Machine-learning estimates, not calculations

When interstitial K neighboring a native O interstitial in monoclinic hafnium oxide is calculated with surrogate HSE06, the pair binding energy (Fermi level at the conduction band minimum, positive means attraction) is 0.67 eV. When Ag on Ga's site next to Te on N's site in wurtzite GaN (P63mc) is calculated with ML-predicted HSE06, the pair binding energy (neutral pair from neutral constituents, positive means attraction) is 3.85 eV.